BaMg2YIn4 (space group I4mm, no. 107) was studied in ML-r²SCAN, where its E_f equals -0.43 eV atom⁻¹.
CaPb2Cl6 (space group P42/mnm) was studied in ML-r2SCAN+rVV10, where its hole mass equals 1.12 m_e.
Ba3In3Ge2TaO14 (space group P3, no. 143) was studied in ML-HSE06, where its estimated band gap equals 4.30 eV.
Within ML-r2SCAN+U, with HSE06's ε∞, VInGa3O5 (space group P63cm, no. 185) is found to have a static dielectric constant κ of 12.4.